Estimates for ideal, clean interfaces

CaAg (001) [Cmcm]/Pt2Si (101) [I4/mmm] interface; surrogate r²SCAN+rVV10; work of separation: 2.36 J/m²
ScSb (100) [Fm-3m]/TbZn (110) [Pm-3m] interface; surrogate r²SCAN+rVV10; work of separation: 1.65 J/m²
NaNO3 (0001) [R-3c]/OsP2 (010) [Pnnm] interface; surrogate r²SCAN+rVV10; work of separation: 1.34 J/m²
Lu (0001) [P6_3/mmc]/CsHgF3 (110) [Pm-3m] interface; surrogate r²SCAN+rVV10 (remark: this method failed a lab check: work of separation); work of separation: 4.82 J/m²
Rh2P (110) [Fm-3m]/HfB2 (10-11) [P6/mmm] interface; surrogate r²SCAN+rVV10; work of separation: 3.43 J/m²
Sb (0001) [R-3m]/La2Pd2O5 (100) [P4_2/m] interface; surrogate r²SCAN+rVV10 (remark: this method failed a lab check: work of separation); work of separation: 0.56 J/m²
Ta (100) [Im-3m]/KO (110) [Cmce] interface; surrogate r²SCAN+rVV10 (remark: this method failed a lab check: work of separation); work of separation: 2.02 J/m²
PdAs2 (110) [Pa-3]/Cs2PtCl6 (110) [Fm-3m] interface; surrogate r²SCAN+rVV10 (remark: this method failed a lab check: work of separation); work of separation: 0.32 J/m²